Estimates, from a fitted model

# ML-estimated formation energy [eV atom⁻¹]; ML-estimated thermal conductivity [W/(m K)]; ML-estimated volume per atom [Å³ per atom]; ML-estimated highest optical phonon frequency [cm-1]
EuAu is -0.84, 14.9, 27, 110
Fe1.9Cu0.1O3 is -1.67, 9.4, 10.2, 660
Rb3FeO3 is -1.64, 1.30, 20, 600
KMg13 is 0.01, 47.2, 26, 300